Estimates for ideal, clean interfaces

K2SiF6 (110) (Fm-3m) with a CaNb2O6 (100) (Pbcn) overlayer by ML-predicted r2SCAN+rVV10 → W_sep 0.5 J/m²
HoTl (111) (Pm-3m) with a TaB (010) (Cmcm) overlayer by ML-predicted r2SCAN+rVV10 → W_sep 3.54 J/m²
Pm-3m TmAu(111) on P63/mmc BN(0001) by ML-predicted r2SCAN+rVV10 (remark: this method failed a lab check: work of separation) → W_sep 0.63 J/m²
SiO2 (001) (I-42d) with a CdUO4 (010) (Cmmm) overlayer by ML-predicted r2SCAN+rVV10 → W_sep 1.91 J/m²